Output of a DFT surrogate for known or invented materials

| crystal | symmetry | system | functional | remark | result |
|---|---|---|---|---|---|
| Bi₂Se₃ monolayer contacted by 1T-TaSe₂ | - | - | ML-r2SCAN+rVV10 | - | unrelaxed work of separation W_sep 0.26 J m⁻² |
| SrSn(PO4)2 | C2/c | - | ML-r²SCAN | - | low-frequency dielectric constant 8.0 |
| ScCu₂Ga/ZnTe (001) interface | - | - | ML-r²SCAN | - | interfacial energy per unit area (γ_int) -0.02 J m⁻² |
| Pt₆Ba₂BAs | R3̄m, no. 166 | - | ML-r²SCAN | - | intraband plasma frequency 2.81 eV |
| Lu₅Si₃/6H-SiC (0001) interface | - | - | ML-r2SCAN with HSE06 band edges | this method failed a lab check | Ec − EF at the interface 0.94 eV |
| Bi₆Y₂La₄Sr₆P₃ | I4/mmm, no. 139 | - | ML-r2SCAN+rVV10 | - | estimated E_gap 0.00 eV |
| amorphous GeAlON (31.1 at.% Ge, 6.8 at.% Al, 41.6 at.% O and 20.5 at.% N) | - | - | ML-r²SCAN | a learned potential made the glass | formation energy per atom (ΔEf) -1.71 eV atom⁻¹ |
| C10H12N6O4S2 | P-1 | - | ML-r²SCAN | - | mean linear CTE at 300 K 21.1 10⁻⁶/K |
| Mg7Sn24Te34 | Amm2 | - | ML-r2SCAN+rVV10 | without LO-TO splitting | top zone-centre optical mode 229 cm^-1 |
| In0.125Al0.5Ga0.375Sb/InP on InP(110) | - | - | ML-HSE06 with spin–orbit coupling | this method failed a lab check | conduction band offset ΔEc (positive if lower in the first layer) -0.43 eV |
| Ga₂ZnCa₃ | P6/mmm, no. 191 | - | ML-r²SCAN | - | intraband plasma frequency 4.71 eV |
| La₃AsSe₃ | R3c, no. 161 | - | ML-r²SCAN | - | ΔHf -2.21 eV atom⁻¹ |
| (112̄0) SiBiO₃ surface | R3c, no. 161 | - | ML-r²SCAN | - | CO adsorption energy using the regularized-restored SCAN (r²SCAN) functional -0.63 eV |
| CrP₂/InGaAs₂ (001) interface | - | - | ML-r²SCAN | - | interfacial energy per unit area (γ_int) 1.33 J m⁻² |
| (110) SnO₂ surface | Pnnm, no. 58 | - | an ML model of the study of adsorption in HSE06+D4 (starting from r2SCAN's structures) | - | energy of adsorption of oxygen from D4-corrected HSE06 3.44 eV |
| Pa₃PuLiK₁₀Br₂₄ | P1̄, no. 2 | - | ML-r2SCAN+rVV10 | - | hole effective mass mh* 42 m_e |
| MnYCaSbO₆ | P1̄, no. 2 | - | ML-r2SCAN+U | - | modulus of rigidity (G) 69 GPa |
| HgZnSe2 | Pna21 | F on Se's site | ML-HSE06 | further charges may be stable | (1+/0) defect level above the top of the valence band 1.05 eV |
| Ba2LuCuO4 | P4/mmm | - | ML-r²SCAN | - | low-frequency dielectric constant 19.2 |
| Ga₄Cr₃Li₂Cl₁₂ | P3̄, no. 147 | - | ML-r2SCAN+U+rVV10 | - | modulus of rigidity (G) 9.5 GPa |
| amorphous tantalum silicon titanium hafnium oxide (Si/(Ta+Si+Ti+Hf) = 0.19, Ti/(Ta+Si+Ti+Hf) = 0.09, Hf/(Ta+Si+Ti+Hf) = 0.07) | - | - | ML-r2SCAN+rVV10 | a learned potential made the glass | density 6.36 g/cm^3 |
| Cs₂GeTe₄ | C2/m, no. 12 | neutral Te-site vacancy (V_Te), tellurium chemical potential at its upper limit | ML-r²SCAN | - | energy of formation 0.61 eV |
| two-layer NiI₂O₆ | - | - | ML-r2SCAN+rVV10 | this method failed a lab check | reversible work of separation per unit interface area 0.752 J m⁻² |
| In₄BiLiS₈ | R3m, no. 160 | N-on-S substitution (N_S) | ML-HSE06 | further charges may be stable | (1+/0) defect level above the top of the valence band 0.29 eV |